Properties predicted by machine learning for possibly hypothetical materials (not calculations).

| Compound | Symmetry | System | Functional | Remark | Result |
|---|---|---|---|---|---|
| Sc2Te3 | Fddd | Zr on Sc's site | ML-r²SCAN+rVV10 with HSE06 band edges | further charges may be stable | transition level above valence band (+1/0) 0.5 eV |
| trigonal ZrCr2CsO8 | P-3m1, no. 164 | - | ML-r²SCAN+U | - | predicted band gap 0.0 eV |
| hexagonal Th3GaSe3 | P6_3/m, no. 176 | paired Ga-on-Th and Th-on-Ga antisites, charge: 0 | ML-r²SCAN+rVV10 | - | energy to exchange two nearby atoms 4.2 eV |
| amorphous Sr61Pb17Zr14Si8 oxide | - | - | ML-r²SCAN+rVV10 | a learned potential made the glass | Young's modulus 54 GPa |
| monoclinic C14H8SnN8 | Cc, no. 9 | - | ML-r²SCAN+rVV10 | - | predicted band gap 3.0 eV |
| orthorhombic UZnO4 | Pbcm, no. 57 | - | ML-r2SCAN meta-GGA | - | mean lattice thermal conductivity with one isotope of each element at 300 K by the Boltzmann equation in r2SCAN 3.0 W/(m K) |
| orthorhombic Th2Y6Sr4Se17 | Cmcm, no. 63 | - | ML-r²SCAN+rVV10 | - | shear modulus 25 GPa |
| monoclinic Ba14P2Pd2N3 | Cm, no. 8 | - | ML-r²SCAN+rVV10 | - | bulk modulus 15 GPa |
| trigonal Th35C36 | P3m1, no. 156 | - | ML-r2SCAN meta-GGA | - | shear modulus 64 GPa |
| orthorhombic UK2O3 | Cmmm, no. 65 | - | ML-r²SCAN+U | - | electron effective mass 4 electron masses |
| a-S81Si19 | - | - | ML-HSE06 hybrid DFT | a learned potential made the glass | predicted gap without tail states 3.6 eV |
| Na2Cs·5H2O | Cmcm | - | ML-HSE06 hybrid DFT | - | electronic permittivity 2.2 |
| InSb gate on Al2O3 | - | - | ML-r2SCAN meta-GGA | a learned potential made the glass | unrelaxed work of separation 0.7 J/m² |
| amorphous Si56La35Ca9 oxide | - | - | ML-r²SCAN with HSE06's shift | a learned potential made the glass; this method failed a lab check | predicted Tauc gap 6.4 eV |
| hexagonal VAuSe2 | P6_3/mmc, no. 194 | - | ML-r2SCAN meta-GGA | - | bulk modulus 75 GPa |
| Pd3PtAg2 | P21/m | - | ML-r2SCAN meta-GGA | - | plasma frequency 4.5 eV |